Estimated by a model fitted to DFT

ML-r2SCAN predicts that Ta_i(+4) in zinc-blende GaP has a migration barrier of 2.1 eV.
estimated r2SCAN predicts that mobile interstitial P in charge state +1 in bulk 2H-WSe2 has a diffusion barrier of 1 eV.
surrogate r2SCAN predicts that interstitial Hf diffusion in SiC (F-43m) (3C, charge 0) has an energy barrier for diffusion (excluding formation) of 1.6 eV.
ML-HSE06 predicts that Sb_int [+3] in ZrO2 (tetragonal) has an energy barrier for diffusion (excluding formation) of 1.88 eV.
ML-predicted r2SCAN predicts that Fe(i) carrying total charge +2 in silicon has a hopping barrier for long-range diffusion of 0.75 eV.
ML-predicted r2SCAN predicts that Ga-site Cd with an adjacent Ga vacancy, q = -4 in β-Ga2O3 has a migration barrier of 1.98 eV.
surrogate r2SCAN gives the interstitial Se atom in the +2 charge state in HfSiO4 (I41/amd) (zircon-type) a migration barrier of 1.06 eV.
ML-r2SCAN gives Ga_i with charge +1 in ZnSe (F-43m) (zinc-blende) a kinetic barrier to long-range diffusion of 0.91 eV.